Compound & Space group & System & Functional & Result \\
\hline
K₃SiO₃(NH₂) & P31c & at 300 kelvin & ML-r2SCAN & isotopically pure κph 1.47 W/m·K \\
CdBi₂S₄ & Fd-3m & - & ML-r2SCAN & isotropic average of the lattice thermal conductivity tensor at room temperature without isotopic disorder (phonon Boltzmann equation, r2SCAN meta-GGA) 2.50 W/m·K \\
Rb3Na3Ga2O6 & P21 & at 300 K & ML-r2SCAN+U & isotopically pure κph 1.02 W/m·K \\
Rb₃Ca₂PaO₆ & C2/m & at 300 kelvin & ML-r2SCAN & isotopically pure κph 3.6 W/m·K \\
Cs₂AuSn & I-4c2 & at 300 kelvin & ML-r2SCAN & isotopically pure κph 0.276 W/m·K \\
Li₃Sr₂S₆O₆Nd₆F & P6₃/m & at 300 kelvin & ML-r2SCAN & isotopically pure κph 2.75 W/m·K \\
RbBa₂IO₆ & Fm-3m & at 300 kelvin & ML-r2SCAN & isotopically pure κph 1.62 W/m·K \\
TaTi₄GaBi₈O₂₄ & P-1 & temperature: 300 & ML-r2SCAN & isotropic average of the lattice thermal conductivity tensor at room temperature without isotopic disorder (phonon Boltzmann equation, r2SCAN meta-GGA) 1.37 W/m·K \\
Li₃Ni₂OsO₆ & C2/m & at 300 kelvin & ML-r2SCAN+U & isotopically pure κph 5.1 W/m·K \\
In5HgP5S4O & P4mm & - & ML-r2SCAN & isotropic average of the lattice thermal conductivity tensor at room temperature without isotopic disorder (phonon Boltzmann equation, r2SCAN meta-GGA) 1.46 W/m·K \\
Mg₃AlN₃ & P6₃/m & at 300 kelvin & ML-r2SCAN & isotopically pure κph 14.6 W/m·K \\
BeGeN₂ & Pna2₁ & - & ML-r2SCAN & isotropic average of the lattice thermal conductivity tensor at room temperature without isotopic disorder (phonon Boltzmann equation, r2SCAN meta-GGA) 79 W/m·K \\
SrZn₂Sb₂ & Pnma & at 300 kelvin & ML-r2SCAN+rVV10 & isotopically pure κph 1.10 W/m·K \\
Tl2Ti4Mg3Ge4S16 & I-42d & temperature: 300 & ML-r2SCAN & isotropic average of the lattice thermal conductivity tensor at room temperature without isotopic disorder (phonon Boltzmann equation, r2SCAN meta-GGA) 0.54 W/m·K \\
BaPt(AsO4)2 & C2/m & at 300 K & ML-r2SCAN & isotopically pure κph 1.96 W/m·K \\
CdSbS₂Br & C2/m & at 300 kelvin & ML-r2SCAN+rVV10 & isotopically pure κph 1.04 W/m·K \\
Mg₂CdO₃ & Immm & - & ML-r2SCAN & isotropic average of the lattice thermal conductivity tensor at room temperature without isotopic disorder (phonon Boltzmann equation, r2SCAN meta-GGA) 10.2 W/m·K \\
NaAcP2S6 & P-1 & temperature: 300 & ML-r2SCAN & isotropic average of the lattice thermal conductivity tensor at room temperature without isotopic disorder (phonon Boltzmann equation, r2SCAN meta-GGA) 0.78 W/m·K \\
Ag3CoPd3O8 & C2/m & at 300 K & ML-r2SCAN+U & isotopically pure κph 15.3 W/m·K \\
AgInO(AsO₄) & P2₁/c & at 300 kelvin & ML-r2SCAN & isotopically pure κph 3.3 W/m·K \\
La₃AlO₆ & Cmc2₁ & - & ML-r2SCAN & isotropic average of the lattice thermal conductivity tensor at room temperature without isotopic disorder (phonon Boltzmann equation, r2SCAN meta-GGA) 3.09 W/m·K \\
Hf₂WO₆ & P4₂/mnm & at 300 kelvin & ML-r2SCAN+U & isotopically pure κph 13.6 W/m·K \\
SrMgCdP₂ & C2/m & at 300 kelvin & ML-r2SCAN & isotopically pure κph 2.32 W/m·K \\
SrLaTiFeO₆ & P3m1 & at 300 kelvin & ML-r2SCAN+U & isotopically pure κph 2.91 W/m·K \\